The following values are all machine-learning estimates of the named functional's results, rather than calculations or measurements. Some random noise has been added.

This section concerns a complex of a vanadium atom occupying a Si lattice site and interstitial Ta in zincblende SiGe (atomically ordered alloy), whose binding energy of the complex (neutral pair from neutral constituents, > 0 is attractive) in ML-hybrid DFT (HSE06) is about 2.00 eV.
ML-hybrid DFT (HSE06) puts the sequential binding energy (energy with which the preformed neutral cluster holds one further neutral interstitial) for the complex formed when the scandium interstitial joins a complex of one vacancy and one N on adjoining lattice sites in diamond cubic silicon (Fd-3m) at 3.9 eV.
Within the ML-hybrid DFT (HSE06) approximation, the pairing energy for neutral pair from neutral constituents (isolated defects minus complex) for the (Ni_Ge–Pd_Si) defect complex in zinc blende Si₀.₅Ge₀.₅ (F4̄3m, ordered alloy structure) takes the value 0.8 eV.
If ML-hybrid DFT (HSE06) is used for the Cu–Ba complex (Cu_i–Ba_Si) in Si, the resulting binding energy (positive if they attract) (between neutral defects) is 1.9 eV.
Going by ML-hybrid DFT (HSE06), the binding energy (positive if they attract) (between neutral defects) for a pair made of Mn on a lattice site and an interstitial Nb atom in silicon-I should be about 2.6 eV.
Based on ML-hybrid DFT (HSE06), the complex binding energy (> 0 is attractive) for neutral pair from neutral constituents for S_Si–Nb_Si in zinc-blende GeSi (modeled as an ordered alloy) is estimated at 1.0 eV.
